Approximate values: calculated results with some random noise added.

The approximate DFT (r2SCAN) result for the segregation energy (from the interior of Si0.75Ge0.25) of Na as an interstitial at the interface of Si0.75Ge0.25 on Si(001) (1.69×10¹⁴ per cm²) (remark: the alloy is an ordered stand-in) is about 0.1 eV.
Modelling Ti₅Si₃ (10-10) [P6₃/mcm] on an As₂Te₃ (001) [C2/m] substrate (remark: this method failed a lab check: work of separation) with approximate r2SCAN+rVV10, one finds that the work of separation is 2.5 J/m².
Property: hole barrier from the first layer into the second; system: the SrGe₀.₅Hf₀.₅O₃–PbTi₀.₅Zr₀.₅O₃ heterointerface grown on SrHf₀.₅Ge₀.₅O₃(001); approximate dielectric-dependent hybrid with spin–orbit coupling value: about -1.42 eV.
We report the approximate r2SCAN+rVV10 with HSE06 band edges electron barrier from the lower sheet into the upper for a HfS₂/W₀.₂₅Mo₀.₇₅Se₂ van der Waals heterostructure as about -1.31 eV.
For ZrNBr on BiITe (remark: this method failed a lab check: barrier for holes), we find the approximate r2SCAN+rVV10 with HSE06 band edges hole barrier from the lower sheet into the upper to be 1.17 eV.
For a system consisting of a Li atom occupying a Ga lattice site complexed with a Zn atom occupying a Ga lattice site (LiGa–ZnGa) in wurtzite GaN, the approximate hybrid DFT (HSE06) transition level below conduction band (-2/-3) is 1.7 eV.
For the free energy of segregation to grain boundaries of a solid solution of niobium in copper at a temperature of 500 K, approximate DFT (r2SCAN) yields -0.7 eV.
The approximate hybrid DFT (HSE06) prediction for the segregation energy (from the interior of Ge) of B in place of Ge or Si at the interface of Si0.5Ge0.5 on Ge(001) (1.55×10¹⁴ per cm²) (remark: the alloy is an ordered stand-in) is 0.08 eV.
We report the approximate r2SCAN+rVV10 unrelaxed work of separation for a W (110) contact to monolayer GaS as about 0.9 J/m².
The approximate r2SCAN+rVV10 with HSE06 band edges valence offset (film less substrate) for InNbO₄ (010) [P2/c] covered by SrIn₂P₂ (0001) [P6₃/mmc] is about 3.58 eV.
According to approximate r2SCAN (VASP, relaxed), the segregation energy from the bulk for In for Si in plane 2 (site 4, with 4 Si as neighbours) at a contact of amorphous Ti0.33Si0.67 on Si, sample 3 equals about -1.1 eV.
